Neural-network predictions for real and hypothetical materials.

crystal  space group  system  functional  remark  result
ZrNi on BP(110)  -  -  ML-r2SCAN  -  interfacial energy 0.5 J m-2
SnO2  P42/mnm  C on O's site  ML-HSE06  further charges may be stable  ε(+/0) − E<sub>v</sub> 2.2 eV
monolayer SnS on NbS2  -  -  ML-r²SCAN+rVV10 with HSE06 band edges  this method failed a lab check  φ<sub>Bn</sub> 1.9 eV
PtY<sub>2</sub>SrO<sub>5</sub>  P4/mbm  -  ML-r2SCAN  -  shear modulus of elasticity 57 GPa
Pb<sub>3</sub>Ru<sub>2</sub>ZnCaO<sub>9</sub>  C2/c  -  ML-r²SCAN and r²SCAN+rVV10  -  static relative permittivity 38
Al<sub>2</sub>OI<sub>3</sub>  C2/m  -  ML-r²SCAN+rVV10  -  electron band mass 0.9 m_0
Re<sub>3</sub>Co<sub>6</sub>Cr<sub>2</sub>Ti<sub>2</sub>B<sub>16</sub>  Cmmm  -  ML-r2SCAN  -  E<sub>f</sub> -0.5 eV atom⁻¹
cubic RbF(100)/trigonal La<sub>2</sub>O<sub>3</sub>(0001)  -  -  ML-r²SCAN+rVV10  this method failed a lab check  interface separation energy 0.4 J m-2
Ni2Al2O5  Ima2  (010) surface  an ML model of the study of adsorption in HSE06 (starting from r²SCAN's structures)  -  DFT-HSE06 adsorption energy of atomic hydrogen -0.6 eV
Ga(010) on MgWO4(010) (wolframite structure)  -  -  ML-r²SCAN+rVV10  this method failed a lab check  work of interfacial separation per unit area 0.5 J m-2
YTlTe<sub>2</sub>  R-3m  -  ML-r²SCAN and r²SCAN+rVV10  -  high-frequency dielectric constant 9
Ga<sub>20</sub>In<sub>6</sub>Sb<sub>9</sub>Se<sub>3</sub>S<sub>2</sub>(110) slab  F-43m  -  ML-r²SCAN+rVV10  -  surface energy 0.6 J m-2
Au<sub>2</sub>PtRhBa<sub>6</sub>  P2<sub>1</sub>/c  -  ML-r2SCAN  -  E<sub>f</sub> -0.6 eV atom⁻¹
MgB<sub>4</sub>O<sub>7</sub>(210) slab  Cmcm  -  ML-r²SCAN+rVV10  -  surface energy 1.0 J m-2
Ga<sub>3</sub>InN<sub>4</sub>  Cm  neutral V<sub>N</sub>, N-rich  ML-r2SCAN  -  formation energy 1.8 eV
Mo<sub>6</sub>TiS<sub>14</sub>Br<sub>12</sub>  R-3m  -  ML-r²SCAN+U+rVV10  -  predicted energy band gap 1.8 eV